Estimated by a model fitted to DFT

hexagonal AuSn(0001)/α-V3S(110) junction; ML-estimated r2SCAN+rVV10; work per unit area to separate the interface into two free surfaces 2.2 J/m^2
cubic PdCu3(100)/α-ZnAl2S4(100) junction; ML-estimated r2SCAN+rVV10 (remark: this method failed a lab check: work of separation); work per unit area to separate the interface into two free surfaces 1.5 J/m^2
orthorhombic Pt2Ge3(100)/tetragonal MoSi2(110) junction; ML-estimated r2SCAN+rVV10; work per unit area to separate the interface into two free surfaces 3 J/m^2
Ca(111)/rock salt-structured NbN(001) interface; ML-estimated r2SCAN+rVV10 (remark: this method has passed no lab check, and failed one on pairs that react); reversible work per unit area to separate the interface into two free surfaces 1.4 J/m^2
trigonal Ag2F(01-11)/hexagonal NbAu2(10-10) junction; ML-estimated r2SCAN+rVV10; work per unit area to separate the interface into two free surfaces 3 J/m^2
cubic LaSb(100)/chalcopyrite CuBS2(103) junction; ML-estimated r2SCAN+rVV10 (remark: this method failed a lab check: work of separation); work per unit area to separate the interface into two free surfaces 1 J/m^2
orthorhombic GeSe(001)/CdSb-type ZnAs(001) junction; ML-estimated r2SCAN+rVV10; work per unit area to separate the interface into two free surfaces 0.4 J/m^2
cubic LaZn(111)/bcc Mo(111) junction; ML-estimated r2SCAN+rVV10; work per unit area to separate the interface into two free surfaces 3.2 J/m^2
tetragonal ZnSnAs2(110)/cubic Ca3BiN(110) junction; ML-estimated r2SCAN+rVV10; work per unit area to separate the interface into two free surfaces 1 J/m^2
orthorhombic SrSn(010)/trigonal Ti6O(0001) junction; ML-estimated r2SCAN+rVV10; work per unit area to separate the interface into two free surfaces 1.5 J/m^2
hexagonal WN(10-10)/cubic Ge(110) junction; ML-estimated r2SCAN+rVV10 (remark: this method failed a lab check: work of separation); work per unit area to separate the interface into two free surfaces 1.1 J/m^2
P42/mnm CrO2(110) on P63/mmc AgCoO2(10-10); ML-estimated r2SCAN+rVV10 (remark: this method failed a lab check: work of separation); work per unit area to separate the interface into two free surfaces 1.2 J/m^2
orthorhombic Pd3B(001)/orthorhombic Ta3N5(001) junction; ML-estimated r2SCAN+rVV10 (remark: this method failed a lab check: work of separation); work per unit area to separate the interface into two free surfaces 2 J/m^2
rhombohedral RbNdS2(10-14)/cubic ErNiSb(110) junction; ML-estimated r2SCAN+rVV10; work per unit area to separate the interface into two free surfaces 0.8 J/m^2
cubic V3Sb(100)/cubic Ar(111) junction; ML-estimated r2SCAN+rVV10 (remark: this method failed a lab check: work of separation); work per unit area to separate the interface into two free surfaces 0.2 J/m^2
hexagonal CuS(0001)/tetragonal ZrO2(101) junction; ML-estimated r2SCAN+rVV10 (remark: this method failed a lab check: work of separation); work per unit area to separate the interface into two free surfaces 1.2 J/m^2
Fm-3m K2SnCl6(100) on I-42m Ag2BaGeS4(001); ML-estimated r2SCAN+rVV10; work per unit area to separate the interface into two free surfaces 0.3 J/m^2
tetragonal FePt(100)/orthorhombic Co2Si(100) junction; ML-estimated r2SCAN+rVV10; work per unit area to separate the interface into two free surfaces 5.1 J/m^2
rhombohedral CaCN2(01-12)/defect chalcopyrite ZnAl2Se4(100) junction; ML-estimated r2SCAN+rVV10; work per unit area to separate the interface into two free surfaces 0.2 J/m^2
C2/m HgCdO2(100) on Cmcm CaSO4(001); ML-estimated r2SCAN+rVV10; work per unit area to separate the interface into two free surfaces 0.5 J/m^2
Pnma HfSi(001) on P63/mmc WSe2(0001); ML-estimated r2SCAN+rVV10 (remark: this method failed a lab check: work of separation); work per unit area to separate the interface into two free surfaces 0.6 J/m^2
rock-salt TbAs(100)/TiSi2(001) (Fddd) junction; ML-estimated r2SCAN+rVV10; work per unit area to separate the interface into two free surfaces 1.6 J/m^2
P63/mmc NbSe2(0001) on I4/mmm Ba2ZnN2(101); ML-estimated r2SCAN+rVV10 (remark: this method failed a lab check: work of separation); work per unit area to separate the interface into two free surfaces 0.8 J/m^2
P42/n Zr3Ge(100) on P63/mmc MoS2(0001); ML-estimated r2SCAN+rVV10 (remark: this method failed a lab check: work of separation); work per unit area to separate the interface into two free surfaces 1.7 J/m^2
orthorhombic CuTe(001)/monoclinic As2Te3(100) junction; ML-estimated r2SCAN+rVV10 (remark: this method failed a lab check: work of separation); work per unit area to separate the interface into two free surfaces 0.3 J/m^2
hexagonal TlInS2(10-12)/orthorhombic AgCuS(010) junction; ML-estimated r2SCAN+rVV10; work per unit area to separate the interface into two free surfaces 0.8 J/m^2
cubic CuBr(110)/cubic BeS(110) junction; ML-estimated r2SCAN+rVV10; work per unit area to separate the interface into two free surfaces 0.2 J/m^2
cubic Laves phase NdPt2(100)/orthorhombic Sr2Sn(001) junction; ML-estimated r2SCAN+rVV10 (remark: this method failed a lab check: work of separation); work per unit area to separate the interface into two free surfaces 1.8 J/m^2
delafossite PtCoO2(0001)/tetragonal ZrS(001) junction; ML-estimated r2SCAN+rVV10; work per unit area to separate the interface into two free surfaces 3.3 J/m^2
P6/mmm YGa2(10-11) on Pnma PrScO3(001); ML-estimated r2SCAN+rVV10 (remark: this method failed a lab check: work of separation); work per unit area to separate the interface into two free surfaces 1.5 J/m^2
cubic Yb(111)/hexagonal Nb4AlC3(0001) junction; ML-estimated r2SCAN+rVV10; work per unit area to separate the interface into two free surfaces 2.6 J/m^2
tetragonal Ni3P(100)/cubic TiN(100) junction; ML-estimated r2SCAN+rVV10; work per unit area to separate the interface into two free surfaces 2.6 J/m^2